Machine-learning estimates, not calculations

Q: What does estimated HSE06 give for C on O's site next to interstitial F in α-Al2O3 (R-3c) (remark: shallow levels aren't counted)?
A: The -2/-3 level, VBM-referenced is 5.35 eV.

Q: What does ML-HSE06 give for the nearest-neighbour pair of Ni on the Zr sublattice and the W-on-Zr substitution in monoclinic ZrO2?
A: The binding energy at E_F = mid-gap is 1.1 eV.

Q: What does surrogate HSE06 give for the Se_C-Cl_i pair in 4H-SiC (remark: shallow levels aren't counted)?
A: The transition level for +1/0 relative to the VBM is 2.8 eV.

Task: estimate the estimated HSE06 result for As replacing an O atom paired with a Cu_Hf substitution in monoclinic HfO2.
Answer: neutral-state association energy 5.29 eV

Task: estimate the surrogate HSE06 hybrid DFT result for an iron interstitial neighboring a vanadium interstitial in periclase (MgO) (remark: shallow levels aren't counted).
Answer: (+4/+3) transition level above the valence band 2 eV

Task: estimate the estimated HSE06 result for an extra, interstitial fluorine atom beside a copper atom at an interstitial site in quartz (SiO2) (P3221).
Answer: binding energy (positive if they attract) (Cu_i(+1) + F_i(0) → Cu_i–F_i(+1)) 1.93 eV

Q: What does surrogate HSE06 give for N at an interstitial site adjacent to N on the O sublattice in HfZrO4 (Pc) (an ordered alloy) (remark: shallow levels aren't counted)?
A: The energy of the +2/+1 transition above the valence band top is 2.12 eV.

Task: estimate the ML-estimated HSE06 result for a single Co interstitial and the Pt-on-Si substitution on neighbouring sites in c-Si (remark: shallow levels aren't counted).
Answer: transition level for +1/0 relative to the VBM 0.48 eV

Task: estimate the estimated r2SCAN result for Ti interstitial [0] in GaN (P63mc) (wurtzite).
Answer: rate-limiting migration barrier 1.87 eV